These calculated values have been blurred a little, so none is exact

formula & symmetry & system & theory & remark & result \\
\hline
silicon & - & Al_Si-Fe_i pair & approximate HSE06 & - & binding energy at E_F = the conduction band's bottom 0.49 eV \\
polar orthorhombic HfO2 & Pca21 & O vacancy beside Sc on the Hf site & approximate HSE06 & - & fixed-charge binding energy for Sc_Hf(-1) + v_O(0) → Sc_Hf–v_O(-1) 0.17 eV \\
wurtzite AlN & - & 1NN complex of substitutional O on the N site with substitutional Li on the Al site & approximate HSE06 & - & pair binding energy at total charge -1 2.14 eV \\
α-Al2O3 & - & substitutional Ge on the Al sublattice next to Zn in place of one Al atom & approximate HSE06 & - & fixed-charge binding energy (q = +2) 0 eV \\
alpha-quartz SiO2 & P3221 & nearest-neighbor pair of Ge on the Si site and C substituting for Si & approximate HSE06 & - & association energy for C_Si(0) + Ge_Si(0) → C_Si–Ge_Si(0) 0.9 eV \\
cubic BN & - & V_N vacancy paired with interstitial H & approximate HSE06 & v_N–H_i can rearrange into a lower defect; v_N can rearrange into a lower defect & charge-conserving binding energy for v_N(+1) + H_i(-1) → v_N–H_i(0) 5.26 eV \\
4H-SiC & P63mc & nearest-neighbour configuration of the Si vacancy and one As atom in place of a host Si atom & approximate HSE06 & As_Si–v_Si can rearrange into a lower defect; v_Si(-4) may not be converged; v_Si can rearrange into a lower defect & binding energy (positive if they attract) (As_Si(+1) + v_Si(-4) → As_Si–v_Si(-3)) 2 eV \\
monoclinic ZrO2 & P21/c & nearest-neighbor pair of a H_i interstitial and a Nb_Zr substitution & approximate HSE06 & - & binding energy of the +1 complex -0.2 eV \\
β-Ga2O3 & C2/m & titanium substituting for gallium beside substitutional hafnium on the gallium sublattice & approximate HSE06 & - & energy released by the reaction Hf_Ga(+1) + Ti_Ga(+1) → Hf_Ga–Ti_Ga(+2) -0.29 eV \\
HfZrO4 & Pc & 1NN complex of a single W atom replacing Hf with one C atom in place of a host O atom, an ordered alloy & approximate HSE06 & - & binding energy in the neutral charge state 3.72 eV \\
zircon (ZrSiO4) & - & F_O-V_Zr pair & approximate HSE06 & - & energy released by the reaction F_O(+1) + v_Zr(-2) → F_O–v_Zr(-1) 2.03 eV \\